Output of a DFT surrogate for real and hypothetical materials.

Formula, Space group, Functional, Remark, Result
La6PtBi2, P-62m, ML-r2SCAN+rVV10, -, B0 50.4 GPa
Cs2Se2O5, Cm, ML-r2SCAN+rVV10, -, estimated electronic band gap 3.89 eV
non-crystalline (ZrO2)0.74(GeO2)0.16(HfO2)0.1, -, ML-r2SCAN meta-GGA, a learned potential made the glass, static relative permittivity 20.4
"interface of Al0.625Ga0.375As0.8125P0.1875 with ZnTe, pseudomorphic on GaSb(001)", -, ML-HSE06+SOC, this method failed a lab check, valence band step from the second layer to the first layer 0.08 eV
Cr4AgAu3Se6S2, P1, ML-r2SCAN meta-GGA, -, B0 60 GPa
Ca2AlGeAs, P21/m, ML-r2SCAN meta-GGA, -, "lattice contribution to the thermal conductivity at 300 K (directional average, single isotope per element, r2SCAN + BTE) 2.30 W m⁻¹ K⁻¹"
Ti8Si, I4_1/acd, ML-r2SCAN meta-GGA, -, E_f -0.16 eV atom⁻¹
YBSe3, C2/m, ML-r2SCAN+rVV10, without LO-TO splitting, maximum zone-center phonon frequency (no LO-TO splitting) 784 cm^-1